Approximate values from a learned model for known or invented materials (not first-principles results)

With ML-r2SCAN+rVV10, we obtain for an orthorhombic Bi2GeO5(100)/rhombohedral MgPdF6(01-12) junction (remark: this method failed a lab check) an interfacial work of separation of 0.84 J/m2.
Calculations on monoclinic CaBe(PO4)(OH) (P21/c) with ML-r²SCAN yield a formation energy of -2.71 eV per atom.
With ML-r2SCAN+U+rVV10, we obtain for the (001) surface plane of triclinic Cu5Al2O10 (P-1) an ionization potential (IP) of 7.20 eV.
With ML-r2SCAN+rVV10, we obtain for hexagonal SrGa2O4 (P6322) an electron effective mass m* of 0.38 mₑ.